Predictions of a model fitted to DFT (not calculations).

YAlTeO6 [Cmmm, No. 65]
functional: ML-r2SCAN
r2SCAN-BTE orientationally averaged lattice thermal conductivity at 300 K in the isotopically pure limit: 15 W/(m·K)

YbBi2O4F [Cc], at 300 K
functional: ML-r2SCAN
monoisotopic lattice thermal conductivity: 2.6 W/(m·K)